# Neural-network predictions for known or invented materials (not simulated directly)

ML-HSE06 predicts that Cu8InZn7N8 (P3) has an estimated Eg of 0.00 eV.
ML-HSE06 predicts that WCs2Br2Cl4 (I4/mmm) has an estimated Eg of 1.51 eV.
ML-HSE06 predicts that CsKRbCrF6 (C2/m) has an estimated Eg of 5.77 eV.
ML-HSE06 predicts that Mn4Mg2SrBaO12 (Im-3m) has an estimated Eg of 2.05 eV.
ML-HSE06 gives C5Pb5AgIN5O4 (P-1) an estimated Eg of 2.18 eV.
ML-G0W0 with spin-orbit coupling gives Sn15SiO32 (Im-3m) an estimated Eg of 3.33 eV.
ML-HSE06 gives TiPdSr2O6 (R-3) an estimated Eg of 2.32 eV.
ML-HSE06 gives ZrNH (R-3m) an estimated Eg of 1.80 eV.
ML-G0W0 with spin-orbit coupling gives GaNdTe2 (P21/m) (remark: 4f levels left out) an estimated Eg of 1.29 eV.
ML-HSE06 predicts that Ga2Al4YGdBr16 (Pm) has an estimated Eg of 3.56 eV.
ML-HSE06 predicts that CsSi3BP4 (P21) has an estimated Eg of 2.14 eV.
ML-HSE06 predicts that PaNaO3 (Pm-3m) has an estimated Eg of 4.73 eV.